Surrogate-model predictions

{"formula": "Hf0.5Zr0.5O2 in hafnia's polar orthorhombic form, with Hf and Zr in alternate (001) planes", "case": "complex of F substituting for O and Mn substituting for Hf", "xc": "estimated HSE06", "remark": "shallow levels aren't counted", "transition level above valence band (+2/+1) [eV]": 0.82}